Surrogate-model predictions

TaN(11-20) (P-6m2) on top of LaTaO4(001)
functional: surrogate r²SCAN+rVV10
remark: this method failed a lab check: work of separation
work of separation: 1.72 J/m²

MgB2(10-11) on top of RuO2(101)
functional: surrogate r²SCAN+rVV10
work of separation: 3.58 J/m²

Rh2S3(100) on top of cubic CsPbBr3(100)
functional: surrogate r²SCAN+rVV10
work of separation: 0.63 J/m²

P-6m2 WN(10-10) on Fm-3m ErSb(100)
functional: surrogate r²SCAN+rVV10
work of separation: 1.19 J/m²

Pnma LaYO3(001) on F-43m ScNiBi(110)
functional: surrogate r²SCAN+rVV10
work of separation: 2.06 J/m²

P4132 Mo3Al2C(100) on Pm-3m HoRh(100)
functional: surrogate r²SCAN+rVV10
work of separation: 4.67 J/m²

TaN(10-10) (P-62m) on top of AgGaSe2(103)
functional: surrogate r²SCAN+rVV10
remark: this method failed a lab check: work of separation
work of separation: 2.28 J/m²

Ti2AlC(0001) on top of ScGe2(021)
functional: surrogate r²SCAN+rVV10
work of separation: 3.81 J/m²